Rough figures, taken from calculations and perturbed at random.

Approximate PBE0 puts the association energy (positive if bound) for Al_Zr[0] + Sc_Hf[0] ⇌ (Al_Zr–Sc_Hf)[0] for Al at the Zr position adjacent to Sc at the Hf position in monoclinic Hf1 O4 Zr1 (Pc, no. 7, an ordered alloy) (remark: the host may rearrange around Al_Zr–Sc_Hf(0); Al_Zr–Sc_Hf can rearrange into a lower defect) at about 1.39 eV.
Within approximate r2SCAN+rVV10 with HSE06 band edges, the valence band offset of BeS with respect to ZnO for F-43m BeS(110) deposited on P63mc ZnO(10-10) comes to about 0.32 eV.
The conduction band offset of MoS2 with respect to MgPSe3 that approximate r2SCAN+rVV10 with HSE06 band edges assigns to a MoS2/MgPSe3 van der Waals heterostructure is about -0.39 eV.
The separation work that approximate r2SCAN+rVV10 assigns to P21/m V2O5(001) covered by Pm-3m TbMg(110) (remark: this method failed a lab check: work of separation) is 4.87 J/m2.
Next is Imm2 Cu2GeTe3(010)/F-43m GaSb(110) (remark: this method failed a lab check: a barrier's change between two metals on one substrate), where approximate r2SCAN+rVV10 with HSE06 band edges puts the φBp at about -0.1 eV.
For Sc at the Mg position adjacent to a vacant O site in periclase (MgO), the approximate r2SCAN (+2/+1) double donor level above the valence band is about 2.86 eV.
Applied to Mn substituting for Al or Ga at the Al0.25Ga0.75N/GaN(0001) interface (2.85×10¹⁴ per cm²), approximate HSE06 gives the site energy w.r.t. the main interface site (substituting for Ga, 1st GaN atomic layer) as about -0.04 eV.
For reference, the approximate HSE06 association energy (positive if bound) for neutral defects for As on Si's site next to interstitial O in zinc-blende SiGe (F-43m, an ordered alloy) (remark: As_Si–O_i(+1) can rearrange into a lower defect) is 0.6 eV.
[approximate r2SCAN+rVV10] The work of adhesion W_adh for rigid separation for the 1L-ZrS3/Ag(100) interface (remark: the sheet didn't stay whole) is about 1.6 J/m2.
Based on approximate r2SCAN+rVV10 with HSE06 band edges, the conduction band offset of GdScO3 with respect to InGaP2 for Pnma GdScO3(001) deposited on P-4m2 InGaP2(100) [zincblende (110)] (remark: 4f levels left out) is estimated at 2.1 eV.
If you need the φBp for a NbC/AlN(10-10) Schottky contact (remark: this method failed its lab check), approximate r2SCAN with HSE06 band edges gives 2.93 eV.
Evaluating the segregation energy per defect for a 2-fold supercell of the Σ11(113) copper grain boundary with one atom removed from the small-volume site with approximate HSE06 (Ansatz, on a learned potential's structure, coarse mesh) gives -0.18 eV.
What does approximate r2SCAN+rVV10 with HSE06 band edges give for the conduction band offset of PtTeSe with respect to WSSe of a PtTeSe/WSSe van der Waals heterostructure? about -0.92 eV.
Based on approximate HSE06, the association energy (positive if bound) for neutral defects for C on the Si site adjacent to Ga at the Si position in 4H-SiC is estimated at 0.31 eV.
Approximate r2SCAN (VASP, relaxed) predicts the n-SBH change for In for Si in plane 3 (site 3, with 4 Si as neighbours) at a contact of amorphous Ti0.50Si0.50 on Si, sample 7 to be 0.29 eV.
If you need the (-1/-2) double acceptor level above the valence band for C at the O position adjacent to W at the Hf position in m-HfO2 (remark: C_O–W_Hf can rearrange into a lower defect), approximate HSE06 gives 4.5 eV.
Note that the approximate HSE06 max. ETS over solute jumps for the Mg–vacancy pair moving on the Al sublattice in rhombohedral Al2 O3 (R-3c, no. 167, corundum, q = -4) (remark: 1 of the search's elastic bands or relaxations gave no result, which could hide a lower path; The guest and the vacancy have formal charges of one sign, so they may repel, and be kept together only by the definition) is 2.1 eV.
